Surrogate-model predictions

{"compound": "tetragonal CuAl2(110) deposited on tetragonal FePd(101)", "method": "surrogate r2SCAN+rVV10", "work of separation [J/m²]": 3.39}
{"compound": "Pm-3m ScAl3(100) on P42/mnm Ti2N(210)", "method": "surrogate r2SCAN+rVV10", "work of separation [J/m²]": 3.42}
{"compound": "orthorhombic PtGe(001) deposited on scheelite-type ZrGeO4(103)", "method": "surrogate r2SCAN+rVV10", "remark": "this method failed a lab check: work of separation", "work of separation [J/m²]": 1.36}
{"compound": "cubic ZnS(110) deposited on cubic ErAuSn(110)", "method": "surrogate r2SCAN+rVV10", "work of separation [J/m²]": 1.23}
{"compound": "CaWO4(112)–Ca(111) interface", "method": "surrogate r2SCAN+rVV10", "remark": "this method failed a lab check: a work of adhesion's change between two substrates", "work of separation [J/m²]": 1.21}
{"compound": "cubic HfN(100) deposited on orthorhombic SrCaGe(100)", "method": "surrogate r2SCAN+rVV10", "remark": "this method failed a lab check: work of separation", "work of separation [J/m²]": 0.75}
{"compound": "monoclinic TaSb2(20-1) deposited on rhombohedral PdCoO2(01-15)", "method": "surrogate r2SCAN+rVV10", "work of separation [J/m²]": 2.37}
{"compound": "cubic ZrO2(111) deposited on scheelite-type ZrGeO4(112)", "method": "surrogate r2SCAN+rVV10", "work of separation [J/m²]": 2.72}